# Learned estimates of DFT results for materials that may not exist (not calculations)

GaAs0.125P0.625Sb0.25/Si grown on GaAs(110) / ML-HSE06 + spin-orbit coupling (remark: this method failed a lab check) / barrier height for electrons going from GaAs0.125P0.625Sb0.25 to Si: -0.7 eV
GaAs0.125P0.875/In0.4375Ga0.5625P on Al0.75Ga0.25P(001) / ML-HSE06 + spin-orbit coupling (remark: this method failed a lab check) / barrier height for electrons going from GaAs0.125P0.875 to In0.4375Ga0.5625P: -0.1 eV
In0.0625Al0.625Ga0.3125As/In0.875Al0.125P grown on GaAs(110) / ML-HSE06 + spin-orbit coupling (remark: this method failed a lab check) / barrier height for electrons going from In0.0625Al0.625Ga0.3125As to In0.875Al0.125P: -0.3 eV
In0.875Al0.125P/GaAs on InP(001) / ML-HSE06 + spin-orbit coupling (remark: this method failed a lab check) / barrier height for electrons going from In0.875Al0.125P to GaAs: -0.3 eV